Surrogate-model predictions

compound & functional & remark & work of separation [J/m²] \\
\hline
orthorhombic AlTaO$_4$ (010) grown on cubic RuSi (110) & ML-r2SCAN+rVV10 & - & 1.25 \\
Fd-3m LaRh2(111) on R3m InSe(0001) & ML-r2SCAN+rVV10 & this method failed a lab check: work of separation & 1.32 \\
P63/mmc NbSe2(0001) on I4/mmm SrO2(001) & ML-r2SCAN+rVV10 & this method failed a lab check: work of separation & 0.4 \\
C2/m Ta2Te3(20-1) on Pm-3m Ni3Si(100) & ML-r2SCAN+rVV10 & - & 1.75 \\
rhombohedral RbTbSe$_2$ (0001) grown on rhombohedral RbLuSe$_2$ (0001) & ML-r2SCAN+rVV10 & - & 1.24 \\
hexagonal LaZn$_5$ (11-21) grown on cubic CaO (100) & ML-r2SCAN+rVV10 & this method failed a lab check: work of separation & 0.96 \\
Im-3m Nb(110) on P4/mmm K2PtCl4(001) & ML-r2SCAN+rVV10 & this method failed a lab check: work of separation & 0.21 \\
hcp Er (0001) grown on hexagonal NbB$_2$ (10-11) & ML-r2SCAN+rVV10 & - & 3.47 \\
cubic CsPbF$_3$ (100) grown on cubic Cs$_2$PbCl$_6$ (100) & ML-r2SCAN+rVV10 & - & 0.28 \\
face-centered cubic Ag (100) grown on rhombohedral Zr$_3$O (0001) & ML-r2SCAN+rVV10 & - & 3.11 \\
I4/mmm Bi2O2Te(112) on Pnma SrZnO2(001) & ML-r2SCAN+rVV10 & - & 1.34 \\
P6/mmm TiB2(10-12) on I41/amd Sn(110) & ML-r2SCAN+rVV10 & - & 2.33 \\
oP$_{10}$-CrB$_4$ (100) grown on cubic RuS$_2$ (100) & ML-r2SCAN+rVV10 & this method failed a lab check: work of separation & 3.24 \\
cubic Laves phase ScNi$_2$ (110) grown on tetragonal TiAl (110) & ML-r2SCAN+rVV10 & - & 3.9 \\
hexagonal Sr (0001) grown on cubic CoSi (110) & ML-r2SCAN+rVV10 & - & 2.09 \\
cubic Co$_2$MnSi (110) grown on B2 TbMg (100) & ML-r2SCAN+rVV10 & - & 3.05 \\